Surrogate-model predictions

Q: What does ML-estimated r²SCAN+rVV10 give for Ag(110) [Fm3̄m] on LuPd(111) [Pm3̄m]?
A: The work of separation is 2.62 J/m².

Q: What does ML-estimated r²SCAN+rVV10 give for Fddd TiSi2(111) on Pnma Nb2C(100)?
A: The work of separation is 3.76 J/m².

Q: What does ML-estimated r²SCAN+rVV10 give for TiC(100) [Fm3̄m] on TiRu(100) [Pm3̄m]?
A: The work of separation is 5.01 J/m².

Q: What does ML-estimated r²SCAN+rVV10 give for Sc₂O₂S(0001) [P6₃/mmc] on 4H SiC(0001)B?
A: The work of separation is 1.46 J/m².

Q: What does ML-estimated r²SCAN+rVV10 give for CuAu(001) [P4/mmm] on BaAgSb(0001) [P6₃/mmc] (remark: this method failed a lab check: work of separation)?
A: The work of separation is 0.84 J/m².

Q: What does ML-estimated r²SCAN+rVV10 give for Pbca ZnAs(100) on Fd-3m MgSc2S4(100)?
A: The work of separation is 1.12 J/m².

Task: estimate the ML-estimated r²SCAN+rVV10 result for Mo₂N(101) [I4₁/amd] on Ni₃P(100) [I4̄].
Answer: work of separation 5.16 J/m²

Task: estimate the ML-estimated r²SCAN+rVV10 result for a Sr(111) coating on MoC(101̄1) (remark: this method has passed no lab check, and failed one on pairs that react).
Answer: work of separation 2.05 J/m²

Q: What does ML-estimated r²SCAN+rVV10 give for V₂GaC(0001) [P6₃/mmc] on LaCu₂(101̄0) [P6/mmm]?
A: The work of separation is 3.4 J/m².

Task: estimate the ML-estimated r²SCAN+rVV10 result for F-43m ZnS(111)A on R-3 SbI3(0001).
Answer: work of separation 0.29 J/m²

Task: estimate the ML-estimated r²SCAN+rVV10 result for LaRh₂(100) [Fd3̄m] on MgAu(110) [Pm3̄m].
Answer: work of separation 2.53 J/m²

Task: estimate the ML-estimated r²SCAN+rVV10 result for ThCl₄(100) [I4₁/amd] on LaTaO₄(001) [P2₁/c].
Answer: work of separation 0.29 J/m²

Q: What does ML-estimated r²SCAN+rVV10 give for Ni₂In₃(101̄0) [P3̄m1] on CaBr₂(100) [Pnnm] (remark: this method failed a lab check: work of separation)?
A: The work of separation is 0.36 J/m².

Q: What does ML-estimated r²SCAN+rVV10 give for Mo(110) [Im3̄m] on SnO₂(101) [P4₂/mnm] (remark: this method failed a lab check: work of separation)?
A: The work of separation is 3.74 J/m².

Task: estimate the ML-estimated r²SCAN+rVV10 result for a Sr(111) coating on MgSiN₂(100) (remark: this method failed its lab check).
Answer: work of separation 1.64 J/m²

Task: estimate the ML-estimated r²SCAN+rVV10 result for Ti₃AlC(111) [Pm3̄m] on TaN(101̄0) [P6̄2m].
Answer: work of separation 5.85 J/m²

Q: What does ML-estimated r²SCAN+rVV10 give for P-3m1 ZrTe2(0001) on Fd-3m C(100) (remark: this method failed a lab check: work of separation)?
A: The work of separation is 0.62 J/m².

Q: What does ML-estimated r²SCAN+rVV10 give for Ir₃Si(101) [I4/mcm] on SiC₂N₄(111) [Pn3̄m] (remark: this method failed a lab check: work of separation)?
A: The work of separation is 1.41 J/m².

Task: estimate the ML-estimated r²SCAN+rVV10 result for P63/mcm Nb5N6(10-12) on Pnnm FeAs2(010) (remark: this method failed a lab check: work of separation).
Answer: work of separation 1.85 J/m²

Q: What does ML-estimated r²SCAN+rVV10 give for Rb₂TeCl₆(110) [Fm3̄m] on SrZrN₂(101̄4) [R3̄m]?
A: The work of separation is 0.76 J/m².

Q: What does ML-estimated r²SCAN+rVV10 give for TiSe(101̄0) [P6₃/mmc] on InSe(0001) [P6₃/mmc] (remark: this method failed a lab check: work of separation)?
A: The work of separation is 0.26 J/m².

Q: What does ML-estimated r²SCAN+rVV10 give for CuInO₂(011̄2) [R3̄m] on NaLuS₂(0001) [R3̄m]?
A: The work of separation is 0.5 J/m².

Q: What does ML-estimated r²SCAN+rVV10 give for I4/mcm V5Si3(100) on I4/mcm Mo5Si3(100)?
A: The work of separation is 5.93 J/m².

Task: estimate the ML-estimated r²SCAN+rVV10 result for Fd-3m LiGa(100) on P42/mnm RuO2(110).
Answer: work of separation 2.77 J/m²

Task: estimate the ML-estimated r²SCAN+rVV10 result for Co(0001) [P6₃/mmc] on CsCuO(110) [Cmcm] (remark: this method failed a lab check: work of separation).
Answer: work of separation 0.48 J/m²

Task: estimate the ML-estimated r²SCAN+rVV10 result for Zr₂Ni(101) [I4/mcm] on YCu₅(101̄0) [P6/mmm].
Answer: work of separation 3.35 J/m²

Q: What does ML-estimated r²SCAN+rVV10 give for P4/mbm Mo3B2(100) on P-6m2 WN(10-12)?
A: The work of separation is 5.31 J/m².

Task: estimate the ML-estimated r²SCAN+rVV10 result for Ba₃SnO(100) [Pm3̄m] on ZrRh₃(110) [Pm3̄m].
Answer: work of separation 2.76 J/m²

Q: What does ML-estimated r²SCAN+rVV10 give for Ta(110) [Im3̄m] on LiTl(100) [Pm3̄m]?
A: The work of separation is 2.32 J/m².

Q: What does ML-estimated r²SCAN+rVV10 give for TiSi₂(111) [Fddd] on Cu(111) [Fm3̄m]?
A: The work of separation is 2.64 J/m².

Task: estimate the ML-estimated r²SCAN+rVV10 result for Pm-3m ThTe(111) on Fm-3m Ca(100).
Answer: work of separation 1.1 J/m²

Q: What does ML-estimated r²SCAN+rVV10 give for Pnma Cr3C2(001) on P6/mmm VB2(10-12)?
A: The work of separation is 5.03 J/m².